Learned estimates of DFT results for possibly hypothetical materials (not simulated directly)

Calculations on MgTe0.125S0.875/AlSb0.4375As0.5625, (001) orientation, at the in-plane lattice constant of ZnS0.25Te0.75 with ML-HSE06 + spin-orbit coupling (remark: this method failed a lab check) yield an electron barrier from the first layer into the second of -0.03 eV.
With ML-HSE06 + spin-orbit coupling, we obtain for indium phosphide/Al0.75Ga0.25As0.5625P0.4375, (001) orientation, at the in-plane lattice constant of GaAs (remark: this method failed a lab check) an electron barrier from the first layer into the second of 0.22 eV.
With ML-HSE06 + spin-orbit coupling, we obtain for Al0.5In0.5As/Ga0.0625In0.9375P, (001) orientation, at the in-plane lattice constant of In0.8125Al0.1875P (remark: this method failed a lab check) an electron barrier from the first layer into the second of -0.25 eV.
Calculations on In0.0625Ga0.9375P0.3125Sb0.6875/Ga0.375Al0.625Sb, (001) orientation, at the in-plane lattice constant of InP0.8125Sb0.1875 with ML-HSE06 + spin-orbit coupling (remark: this method failed a lab check) yield an electron barrier from the first layer into the second of 0.49 eV.
Calculations on In0.5625Al0.0625Ga0.375As/In0.25Al0.75As0.875P0.125 on In0.6875Al0.3125As(001) with ML-HSE06 + spin-orbit coupling (remark: this method failed a lab check) yield an electron barrier from the first layer into the second of 0.77 eV.
Calculations on GaP/GaAs0.0625P0.9375 on GaAs(001) with ML-HSE06 + spin-orbit coupling (remark: this method failed a lab check) yield an electron barrier from the first layer into the second of 0.03 eV.
Calculations on Ga0.1875In0.8125As/In0.75Ga0.25As0.3125P0.6875, (001) orientation, at the in-plane lattice constant of InP with ML-HSE06 + spin-orbit coupling (remark: this method failed a lab check) yield an electron barrier from the first layer into the second of 0.34 eV.
Calculations on Al0.125In0.875As/InP0.4375As0.5625, (001) orientation, at the in-plane lattice constant of In0.5Ga0.5As with ML-HSE06 + spin-orbit coupling (remark: this method failed a lab check) yield an electron barrier from the first layer into the second of 0.03 eV.
Calculations on In0.125Al0.75Ga0.125N/In0.3125Al0.5625Ga0.125N, (0001) orientation, at the in-plane lattice constant of GaN with ML-HSE06 + spin-orbit coupling (remark: this method failed a lab check) yield an electron barrier from the first layer into the second of -0.80 eV.
With ML-HSE06 + spin-orbit coupling, we obtain for InP0.5As0.5/aluminum antimonide, (001) orientation, at the in-plane lattice constant of InAs (remark: this method failed a lab check) an electron barrier from the first layer into the second of 1.14 eV.
Calculations on Ge0.0625Si0.9375/silicon, (001) orientation, at the in-plane lattice constant of Ge0.9375Sn0.0625 with ML-HSE06 + spin-orbit coupling (remark: this method failed a lab check) yield an electron barrier from the first layer into the second of -0.04 eV.
With ML-HSE06 + spin-orbit coupling, we obtain for In0.3125Al0.3125Ga0.375N/Al0.9375In0.0625N, (0001) orientation, at the in-plane lattice constant of GaN (remark: this method failed a lab check) an electron barrier from the first layer into the second of 1.49 eV.